Compound; Symmetry; System; Method; Formation energy of a close antisite pair [eV]
NaHfInCu2Ag2; Cmc21; In and Hf on each other's sites, charge: 0; ML-r2SCAN; 0.9
BaLu2Te4; Pnma; Te and Lu on each other's sites, charge: 0; ML-r²SCAN+rVV10; 5.6
AuO₆Ru₂Y; P3̄, trigonal; Ru and Au on each other's sites, charge: 0; ML-r2SCAN; 2.8
HfIr₃Sc₂; Cmmm, orthorhombic; Ir and Hf on each other's sites, charge: 0; ML-r2SCAN; 2.6
HgCo6P4; P-6m2; Co and Hg on each other's sites, charge: 0; ML-r2SCAN; 1.9
CSnZr₃; Cmcm, orthorhombic; Sn and Zr on each other's sites, charge: 0; ML-r2SCAN; 4.5
ZnSi2; P6222; Si and Zn on each other's sites, charge: 0; ML-r2SCAN; 0.6
Ba2CaGa6O12; R-3; Ba and Ca on each other's sites, charge: 0; ML-r2SCAN; 1.9
Ca3Nd2Si3O12; Ia-3d; Ca and Nd on each other's sites, charge: 0; ML-r2SCAN; 0.8
NiO; P6₃/mmc, hexagonal; Ni and O on each other's sites, charge: 0; ML-r2SCAN; 11.9
C₂SbSnZr₄; P6̄m2, hexagonal; Sb and Sn on each other's sites, charge: 0; ML-r2SCAN; 0.5
double perovskite CrO₆SbSr₂; C2/m, monoclinic; Cr and Sb on each other's sites, charge: 0; ML-r²SCAN+U; 1.1